{"compound": "Rh5B16", "space_group": "#51", "system": "neutral v_B, μ_B at the B-rich limit", "method": "ML-DFT (r2SCAN)", "defect formation energy [eV]": 0.3}
{"compound": "Y2ThNi20B6", "space_group": "#8", "system": "neutral v_Y, μ_Y at the Y-rich limit", "method": "ML-DFT (r2SCAN)", "defect formation energy [eV]": 3.9}
{"compound": "amorphous Ta72Ti28 oxynitride with 9% N", "method": "an ML model of a learned potential", "mass density ρm [g/cm^3]": 6.0}
{"compound": "ordered Hg0.5Cd0.5S", "space_group": "#11", "method": "ML-r2SCAN+rVV10", "valence-band hole effective mass [m_e]": 0.7}
{"compound": "MoS2 monolayer in contact with Cu3Au(111)", "method": "ML-r2SCAN+rVV10 with HSE06 band edges", "remark": "this method failed a lab check", "ΦBn [eV]": 0.5}
{"compound": "LuHf3Ir4Ge3Si", "space_group": "P21/m", "method": "ML-DFT (r2SCAN)", "ρ(300 K) [μΩ·cm]": 83}
{"compound": "monolayer GaS on Rh(110)", "method": "ML-r2SCAN+rVV10 with HSE06 band edges", "remark": "this method failed a lab check", "ΦBn [eV]": 1.0}
{"compound": "Re (rhenium)", "space_group": "#194", "system": "isolated Ba solute atom", "method": "ML-DFT (r2SCAN)", "heat of solution ΔH_sol from the pure element [eV]": 6.7}